At the ML-DFT (r2SCAN) level, the vanadium zinc nitride V4ZnN2 in No. 63 shows a heat of formation of -0.85 eV atom⁻¹.

At the ML-DFT (r2SCAN) level, NaLaS2 (sodium lanthanum sulfide) in No. 227 shows a heat of formation of -2.13 eV atom⁻¹.